{"compound": "monoclinic Cd2SrF8", "space_group": "C2/m, no. 12", "method": "ML-r2SCAN meta-GGA", "hole effective mass m_h* [m_0]": 3.4}
{"compound": "LiAl2SbTe2", "space_group": "I-4m2", "method": "ML-r2SCAN meta-GGA", "hole effective mass m_h* [m_0]": 0.64}
{"compound": "KLiS4", "space_group": "C2/c", "method": "ML-r2SCAN meta-GGA", "hole effective mass m_h* [m_0]": 2.27}
{"compound": "trigonal NaSr3ScP3O12F", "space_group": "P-3, no. 147", "method": "ML-r2SCAN meta-GGA", "hole effective mass m_h* [m_0]": 12.5}
{"compound": "LiAg2PS4", "space_group": "I-42m", "method": "ML-r²SCAN+rVV10", "hole effective mass m_h* [m_0]": 1.05}
{"compound": "monoclinic BeTlNaCl4", "space_group": "P2_1/m, no. 11", "method": "ML-r²SCAN+rVV10", "hole effective mass m_h* [m_0]": 1.57}
{"compound": "PtWO4", "space_group": "P4212", "method": "ML-r²SCAN+U", "hole effective mass m_h* [m_0]": 2.18}
{"compound": "Tl2CoSnS4", "space_group": "Pc", "method": "ML-r2SCAN meta-GGA", "hole effective mass m_h* [m_0]": 3.9}
{"compound": "Ba4MnO8", "space_group": "P-1", "method": "ML-r²SCAN+U", "hole effective mass m_h* [m_0]": 5.2}
{"compound": "monoclinic C10H6Pb2Cl4CuN4O4", "space_group": "C2/c, no. 15", "method": "ML-r²SCAN+rVV10", "hole effective mass m_h* [m_0]": 9.9}
{"compound": "Ca2RhRuO8", "space_group": "P1", "method": "ML-r2SCAN meta-GGA", "hole effective mass m_h* [m_0]": 8.5}
{"compound": "trigonal Ta2Mn4O9", "space_group": "P-3c1, no. 165", "method": "ML-r2SCAN meta-GGA", "hole effective mass m_h* [m_0]": 7.4}
{"compound": "tetragonal Mg4SbBr5", "space_group": "I4_1/amd, no. 141", "method": "ML-r²SCAN+rVV10", "hole effective mass m_h* [m_0]": 0.75}
{"compound": "orthorhombic AuRb4I3", "space_group": "Cmmm, no. 65", "method": "ML-r²SCAN+rVV10", "hole effective mass m_h* [m_0]": 4.8}
{"compound": "orthorhombic Cr7AlO12", "space_group": "Pmc2_1, no. 26", "method": "ML-r²SCAN+U", "hole effective mass m_h* [m_0]": 12.4}
{"compound": "Sr4Pa5Si5F24", "space_group": "I212121", "method": "ML-r2SCAN meta-GGA", "hole effective mass m_h* [m_0]": 12.4}
{"compound": "NaLiBeF4", "space_group": "Cmcm", "method": "ML-r2SCAN meta-GGA", "hole effective mass m_h* [m_0]": 5.5}
{"compound": "hexagonal NbNaN2", "space_group": "P6_3cm, no. 185", "method": "ML-r2SCAN meta-GGA", "hole effective mass m_h* [m_0]": 0.88}
{"compound": "orthorhombic Ag4Cu8Se3O15", "space_group": "Cmmm, no. 65", "method": "ML-r2SCAN meta-GGA", "hole effective mass m_h* [m_0]": 3.3}
{"compound": "tetragonal Pd2Ni3Ba2F14", "space_group": "P4_2/m, no. 84", "method": "ML-r²SCAN+U", "hole effective mass m_h* [m_0]": 11.4}
{"compound": "rhombohedral ScLiCs2Br6", "space_group": "R-3m, no. 166", "method": "ML-r²SCAN+rVV10", "hole effective mass m_h* [m_0]": 1.79}
{"compound": "monoclinic RbFrF4", "space_group": "C2/c, no. 15", "method": "ML-r2SCAN meta-GGA", "hole effective mass m_h* [m_0]": 13.0}
{"compound": "Na2TiCl6", "space_group": "P-31m", "method": "ML-r²SCAN+rVV10, averaged at 300 K", "avg. m_h* [m_0]": 2.47}
{"compound": "monoclinic C2H10ClN2O2P", "space_group": "P2_1, no. 4", "method": "ML-r²SCAN+rVV10", "hole effective mass m_h* [m_0]": 9.3}
{"compound": "Rb2SnGeP2", "space_group": "P3m1", "method": "ML-r²SCAN+rVV10", "hole effective mass m_h* [m_0]": 0.53}
{"compound": "AgP2C6O7F18", "space_group": "Cmcm", "method": "ML-r²SCAN+rVV10", "hole effective mass m_h* [m_0]": 9.3}
{"compound": "MnFe3O6(SeO3)2", "space_group": "P63", "method": "ML-r²SCAN+rVV10", "hole effective mass m_h* [m_0]": 7.2}
{"compound": "monoclinic LiYPO4F", "space_group": "C2/m, no. 12", "method": "ML-r2SCAN meta-GGA", "hole effective mass m_h* [m_0]": 6.3}
{"compound": "monoclinic TlNa3Cs2F6", "space_group": "C2/m, no. 12", "method": "ML-r2SCAN meta-GGA", "hole effective mass m_h* [m_0]": 3.6}
{"compound": "triclinic NbGeSe3S2", "space_group": "P-1, no. 2", "method": "ML-r²SCAN+rVV10", "hole effective mass m_h* [m_0]": 2.47}
{"compound": "monoclinic ordered CaZr0.125Ti1.875O5", "space_group": "Cm, no. 8", "method": "ML-r2SCAN meta-GGA", "hole effective mass m_h* [m_0]": 5.5}
{"compound": "monoclinic Be4Ca3Si3O13", "space_group": "P2_1/c, no. 14", "method": "ML-r2SCAN meta-GGA", "hole effective mass m_h* [m_0]": 9.8}